crystal	method	remark	DC dielectric constant
amorphous aluminum lanthanum zirconium oxide (Al0.82La0.11Zr0.07O1.535)	ML-r2SCAN meta-GGA	a learned potential made the glass	11
amorphous (Ta2O5)0.61(P2O5)0.39	ML-r2SCAN meta-GGA	a learned potential made the glass	12